Estimates, from a fitted model

For each compound: ML-estimated bulk modulus [GPa]; ML-estimated thermal conductivity [W/(cm K)]; ML-estimated formation energy [eV/atom]; ML-estimated Debye temperature [kelvins]
Er2Pb2O7: 170 0.016 -2.35 367
Fe3La2S7: 61 0.021 -1.40 285
ZrH4(NF)2: 38 0.024 -1.52 419
N0.03Ti0.97B1.97: 250 1.0 -1.10 1218
Sr3Zr3MnFe2F24: 63 0.012 -3.65 354
BaTiP: 43 0.027 -0.96 259
EuFO: 130 0.046 -3.81 358
EuCoO3: 180 0.059 -2.42 441
Cd2GeTe4: 30 0.011 -0.32 166
CaN (I4/mmm, #139): 65 0.056 -0.82 455
B2Rh (P6/mmm, #191): 260 0.49 -0.22 561
Tl0.97Cs0.03Bi2: 38 0.065 -0.05 100
KBBr4 (Pnma, #62): 10 0.0070 -1.16 125
FeScSe3 (Pnma): 49 0.020 -1.12 241
InSi5: 80 0.12 0.06 424
Ba5CaSe6: 42 0.024 -2.31 212